Approximate values from a learned model for real and hypothetical materials.

ML-DFT (r2SCAN) run on Y2PTe (R-3m) finished: 33 component of the elastic stiffness tensor in Voigt notation = 132 GPa
ML-r2SCAN+U run on tetragonal Ta2TmO6 (P42/mnm, tetragonal) finished: 33 component of the elastic stiffness tensor in Voigt notation = 412 GPa
ML-DFT (r2SCAN) run on Mg4Ir3Ag (R-3m) finished: 33 component of the elastic stiffness tensor in Voigt notation = 237 GPa
ML-DFT (r2SCAN) run on hexagonal Sc3PtAl3Si2 (P-62m, hexagonal) finished: 33 component of the elastic stiffness tensor in Voigt notation = 218 GPa
ML-r2SCAN+U run on triclinic CoMo3V2(PO4)6 (P1, triclinic) finished: 33 component of the elastic stiffness tensor in Voigt notation = 210 GPa
ML-DFT (r2SCAN) run on Nb4V2Si5 (Ibam) finished: 33 component of the elastic stiffness tensor in Voigt notation = 382 GPa
ML-r2SCAN+rVV10 run on LiEuGe2 (Pnma) finished: 33 component of the elastic stiffness tensor in Voigt notation = 97 GPa
ML-DFT (r2SCAN) run on monoclinic V2Pd5Al5 (C2/m, monoclinic) finished: 33 component of the elastic stiffness tensor in Voigt notation = 231 GPa
ML-DFT (r2SCAN) run on orthorhombic CaY2Pt (Cmcm, orthorhombic) finished: 33 component of the elastic stiffness tensor in Voigt notation = 69 GPa
ML-DFT (r2SCAN) run on tetragonal TiDyV2 (P4/mmm, tetragonal) finished: 33 component of the elastic stiffness tensor in Voigt notation = 135 GPa
ML-r2SCAN+rVV10 run on Si10H9NO4 (P-1) finished: 33 component of the elastic stiffness tensor in Voigt notation = 38 GPa
ML-DFT (r2SCAN) run on tetragonal Ir5Zn2Sn (I4/mmm, tetragonal) finished: 33 component of the elastic stiffness tensor in Voigt notation = 329 GPa
ML-DFT (r2SCAN) run on orthorhombic YBiIr2O7 (Imma, orthorhombic) finished: 33 component of the elastic stiffness tensor in Voigt notation = 321 GPa
ML-DFT (r2SCAN) run on tetragonal TbVO4 (P4/nbm, tetragonal) finished: 33 component of the elastic stiffness tensor in Voigt notation = 300 GPa
ML-DFT (r2SCAN) run on ScCo4Ni4Ge3Te8 (Cmmm) finished: 33 component of the elastic stiffness tensor in Voigt notation = 181 GPa
ML-DFT (r2SCAN) run on orthorhombic BaAsS (Pnma, orthorhombic) finished: 33 component of the elastic stiffness tensor in Voigt notation = 72 GPa